Estimates, from a fitted model

# ML-estimated thermal conductivity [W/mK]; ML-estimated Young's modulus E [GPa]; ML-estimated Debye temperature [K]; ML-estimated shear modulus [GPa]
YNiSb0.94Bi0.06: 2.48 140 337 55
EuSe3: 2.49 52 191 20.9
NaRu3 (Imm2, #44): 27.1 190 339 70
P4/nmm CeYbW2O: 5.5 140 225 53
CrAs2 (chromium diarsenide): 6.4 200 431 83
NaK2F3: 4.06 50 368 19.8
Y2InSbO7: 2.12 230 510 88
Li3AlC8PbN8: 2.00 29 253 11.7
Mg2Ge0.3Si0.7: 3.99 110 538 47.5
La0.2Gd1.8S3: 1.25 90 288 37.5
Al3Ge: 67 90 381 33.5
Si0.75C0.25O2: 3.76 75 519 33.6
Rb3Pr2Br9: 0.473 20 137 7.7
SrSe3: 1.16 53 215 21.6
Fe1.9Mg0.1SiO4: 2.96 140 521 53
Mn8FeDy6N4: 3.48 160 349 65
LiAlS2 (lithium aluminum disulfide): 10.4 60 420 23.4
AsKS2 (P21/c, #14): 1.52 21 190 8.1
ZnZrO: 9.8 180 413 71
CrMn0.7Sr0.3O4: 3.03 76 383 30.8
C2/m Sc4Cr3: 4.17 78 322 30.3
Mg2Ge0.48Si0.52: 4.09 110 523 47.4
LiErS2: 3.01 80 313 33.5
Cu3NbS3.92Se0.08: 3.80 62 289 25.3
Cd0.91Zn0.09Te: 2.73 40 164 14.7
BaSnB2As4: 4.57 80 283 32.9
AgInSeO: 1.10 66 200 25.5
ZnGeN0.21As1.79: 4.19 100 327 41.9
AgSn3IBr12: 0.360 13 109 4.83
Tb6Sb2Au2O17: 1.76 170 370 67
ordered AgTe0.5Se1.5: 0.431 28 144 10.0
Ca2InAsW2O12: 2.08 100 351 38.0